Machine-learning estimates, not calculations

At the surrogate r2SCAN+rVV10 level, rhombohedral perovskite-type LaAlO<sub>3</sub>(10−14) covered by Cu(001) (remark: this method failed a lab check: a work of adhesion's change between two substrates) shows a separation work of 1.22 J/m².
According to surrogate r2SCAN+rVV10, Fm-3m Rh(111) on P6/mmm YSi2(10-10) has an ideal work of separation (W<sub>sep</sub>) of 4.31 J/m².
According to surrogate r2SCAN+rVV10, BaSe(100) [Fm-3m] covered by Nb<sub>5</sub>B<sub>6</sub>(010) [Cmmm] (remark: this method failed a lab check: work of separation) has an ideal work of separation (W<sub>sep</sub>) of 1.35 J/m².
At the surrogate r2SCAN+rVV10 level, ScGe(001) [Cmcm] covered by NdMg<sub>2</sub>(110) [Fd-3m] shows an ideal work of separation (W<sub>sep</sub>) of 1.86 J/m².
At the surrogate r2SCAN+rVV10 level, PbTe(100) [Fm-3m] covered by Ba<sub>2</sub>Nb<sub>5</sub>O<sub>9</sub>(001) [P4/mmm] (remark: this method failed a lab check: work of separation) shows an ideal work of separation (W<sub>sep</sub>) of 0.79 J/m².
At the surrogate r2SCAN+rVV10 level, Pm-3m BaSnO3(110) on F-43m BAs(110) shows an ideal work of separation (W<sub>sep</sub>) of 2.2 J/m².
According to surrogate r2SCAN+rVV10, Au(001) on RuB2(110) (ruthenium diboride structure) (remark: this method has passed no lab check, and failed one on pairs that react) has a separation work of 2.95 J/m².
According to surrogate r2SCAN+rVV10, I4/mcm CuAl2(211) on I41md TaP(103) has an ideal work of separation (W<sub>sep</sub>) of 2.19 J/m².